Surrogate-model predictions

compound & method & remark & work of separation [J m⁻²] \\
\hline
Nb(100) [Im$\bar{3}$m]/ZnTe(110) [F$\bar{4}$3m] interface & ML-r2SCAN+rVV10 & this method failed a lab check: work of separation & 2.1 \\